Estimates for ideal, clean interfaces

Within estimated r2SCAN+rVV10, NdSe2(100) [P21/c] covered by KSmS2(10-14) [R-3m] is found to have a work of separation of 0.96 J/m².

Within estimated r2SCAN+rVV10, ThO2(111) [Fm-3m] covered by NbN(10-12) [P-6m2] (remark: this method failed a lab check: work of separation) is found to have a work of separation of 2.04 J/m².

SiO2(100) [P43212] covered by NiGe(101) [Pnma] was studied in estimated r2SCAN+rVV10 (remark: this method failed a lab check: work of separation), where its work of separation equals 2.2 J/m².

BaAl2Te4(100) [P4/nbm] covered by Hf2Si(101) [I4/mcm] was studied in estimated r2SCAN+rVV10 (remark: this method failed a lab check: work of separation), where its work of separation equals 1.51 J/m².

Pt3Sn(111)/TiAl-terminated Ti3AlN(001) (antiperovskite structure) was studied in estimated r2SCAN+rVV10 (remark: this method has passed no lab check, and failed one on pairs that react), where its work of separation equals 3.73 J/m².

Pt(100) [Fm-3m] covered by LuRh2(111) [Fd-3m] was studied in estimated r2SCAN+rVV10, where its work of separation equals 4.9 J/m².

Within estimated r2SCAN+rVV10, Ba4Ta2O9(0001) [P63/m] covered by Ba3Nb2O8(0001) [R-3m] is found to have a work of separation of 1.18 J/m².

AgCl(110) [Fm-3m] covered by ZrSe2(0001) [P-3m1] was studied in estimated r2SCAN+rVV10, where its work of separation equals 0.4 J/m².

Y5Ge3(10-10) [P63/mcm] covered by Sc3InN(110) [Pm-3m] was studied in estimated r2SCAN+rVV10, where its work of separation equals 2.09 J/m².